Estimated by a model fitted to DFT

ML-r2SCAN+rVV10 run on NiAl(110) on AgInSe2(110) (remark: this method failed a lab check: work of separation) finished: interface separation energy = 1.16 J m⁻²
ML-r2SCAN+rVV10 run on Y2BiO2(103) on BaMg2P2(0001) (remark: this method failed a lab check: work of separation) finished: interface separation energy = 1.03 J m⁻²
ML-r2SCAN+rVV10 run on Cu6Sn5(001) on Li(110) finished: interface separation energy = 1.92 J m⁻²
ML-r2SCAN+rVV10 run on P42/mnm GeO2(110) on P63/mmc MoS2(0001) finished: interface separation energy = 0.37 J m⁻²
ML-r2SCAN+rVV10 run on Nb(100) on AgInTe2(001) (remark: this method failed a lab check: work of separation) finished: interface separation energy = 2.53 J m⁻²
ML-r2SCAN+rVV10 run on BaMg2P2(0001) on TlBr(110) finished: interface separation energy = 0.65 J m⁻²
ML-r2SCAN+rVV10 run on Pbam Ru5Si3(010) on P4/nmm LaOF(001) (remark: this method failed a lab check: work of separation) finished: interface separation energy = 1.21 J m⁻²
ML-r2SCAN+rVV10 run on Sr(10-10) on YSi(001) finished: interface separation energy = 1.19 J m⁻²
ML-r2SCAN+rVV10 run on Mg(0001) on SrO(110) (rock salt structure) (remark: this method failed a lab check: a work of adhesion's change between two substrates) finished: work of interfacial separation per unit area = 1.34 J m⁻²
ML-r2SCAN+rVV10 run on PdCoO2(0001) on TiSe(10-10) finished: interface separation energy = 3.21 J m⁻²
ML-r2SCAN+rVV10 run on La(111)–AlN(10−10) (wurtzite type) interface (remark: this method failed its lab check) finished: work of interfacial separation per unit area = 2.37 J m⁻²
ML-r2SCAN+rVV10 run on TiIr3(110) on TiB(001) finished: interface separation energy = 5.44 J m⁻²
ML-r2SCAN+rVV10 run on Cu(111) on Zn2V2O7(111) (remark: this method failed a lab check: work of separation) finished: interface separation energy = 1.08 J m⁻²
ML-r2SCAN+rVV10 run on P6/mmm HfB2(10-11) on Pm-3m TbMg(111) finished: interface separation energy = 2.69 J m⁻²
ML-r2SCAN+rVV10 run on Mo3B2(110) on Ti2C(110) finished: interface separation energy = 6.32 J m⁻²
ML-r2SCAN+rVV10 run on IrO2(110) on AgYTe2(100) (remark: this method failed a lab check: work of separation) finished: interface separation energy = 2.05 J m⁻²
ML-r2SCAN+rVV10 run on Cr5B3(001) on HoHg(100) finished: interface separation energy = 4.29 J m⁻²
ML-r2SCAN+rVV10 run on Cu(100) on CrB(111) finished: interface separation energy = 3.71 J m⁻²
ML-r2SCAN+rVV10 run on ZrN(100) on Y3TaO7(010) (remark: this method failed a lab check: work of separation) finished: interface separation energy = 1.17 J m⁻²
ML-r2SCAN+rVV10 run on Zr5Te6(10-11) on TlI(010) (remark: this method failed a lab check: work of separation) finished: interface separation energy = 0.26 J m⁻²
ML-r2SCAN+rVV10 run on Ni(111)–PbF2(111) (fluorite type) interface (remark: this method failed a lab check: a work of adhesion's change between two substrates) finished: work of interfacial separation per unit area = 0.84 J m⁻²
ML-r2SCAN+rVV10 run on LaZn5(10-10) on Be(10-11) finished: interface separation energy = 2.43 J m⁻²
ML-r2SCAN+rVV10 run on TaO2(110) on NbSe2(0001) finished: interface separation energy = 0.45 J m⁻²
ML-r2SCAN+rVV10 run on cubic GeTe(100) on AlN(10-10) finished: interface separation energy = 1.15 J m⁻²
ML-r2SCAN+rVV10 run on TiB2(10-12) on TiS2(0001) (remark: this method failed a lab check: work of separation) finished: interface separation energy = 2.04 J m⁻²
ML-r2SCAN+rVV10 run on Ta2AlC(0001) on AlN(10-10) (remark: this method failed a lab check: work of separation) finished: interface separation energy = 2.9 J m⁻²
ML-r2SCAN+rVV10 run on Ti2C(100) on BaZrN2(001) (remark: this method failed a lab check: work of separation) finished: interface separation energy = 1.52 J m⁻²
ML-r2SCAN+rVV10 run on P-3m1 MgBr2(0001) on R-3m YOF(0001) finished: interface separation energy = 0.29 J m⁻²
ML-r2SCAN+rVV10 run on PrMg(111) on ZrC(100) finished: interface separation energy = 1.97 J m⁻²
ML-r2SCAN+rVV10 run on Al(001)–PbWO4(101) (scheelite type) interface (remark: this method failed a lab check: a work of adhesion's change between two substrates) finished: work of interfacial separation per unit area = 0.7 J m⁻²
ML-r2SCAN+rVV10 run on Ti3O(10-11) on AlTi4N3(0001) finished: interface separation energy = 3.84 J m⁻²
ML-r2SCAN+rVV10 run on ZrSi(111) on PtSe2(0001) finished: interface separation energy = 1.06 J m⁻²